Output of a DFT surrogate (not first-principles results)

ML-r²SCAN run on PrAsO4 [I41/a] finished: mean electron effective mass = 0.59 m_e
ML-r2SCAN+rVV10 run on AgCl₅SrTl₂ [Cmc2₁, No. 36] finished: mean electron effective mass = 0.74 m_e
ML-r²SCAN run on 2H-silver aluminate finished: mean electron effective mass = 0.52 m_e
ML-r²SCAN run on RbNbO3 [P4mm] finished: mean electron effective mass = 0.55 m_e
ML-r²SCAN run on AuF₆Y [P4₂/m, No. 84] finished: mean electron effective mass = 8.3 m_e
ML-r2SCAN+rVV10 run on Al₂C₄As₂N₂H₁₆S₇ [C2/c, No. 15] finished: mean electron effective mass = 2.25 m_e
ML-r2SCAN+rVV10 run on IInTe [P3m1, No. 156] finished: mean electron effective mass = 0.41 m_e
ML-r2SCAN+U run on Cu₂O₁₁Ti₅ [C2/m, No. 12] finished: mean electron effective mass = 3.8 m_e
ML-r2SCAN+U+rVV10 run on Ag₂Cd₂CsF₁₈Mg [C2, No. 5] finished: mean electron effective mass = 14.9 m_e
ML-HSE06 with spin-orbit coupling where it matters, over all directions run on AlGa₂O₁₁Sc₅ [P-1, No. 2] finished: mean electron effective mass = 1.67 m_e
ML-r²SCAN run on Ta2Ti4Bi4Se6O33 [P63/m] finished: mean electron effective mass = 4.1 m_e
ML-r²SCAN run on Cs2Cu2TeS [Pmmn] finished: mean electron effective mass = 0.48 m_e
ML-r²SCAN run on Ca₄F₁₇Sc₃ [P1, No. 1] finished: mean electron effective mass = 23.1 m_e
ML-r2SCAN+rVV10 run on ClEuGd₂H₃I₄ [Cm, No. 8] finished: mean electron effective mass = 4.0 m_e
ML-r²SCAN run on Rb3GaO3 [P-1] finished: mean electron effective mass = 0.42 m_e
ML-r2SCAN+U+rVV10 run on I₉Re₂Tl₃ [Cmc2₁, No. 36] finished: mean electron effective mass = 2.35 m_e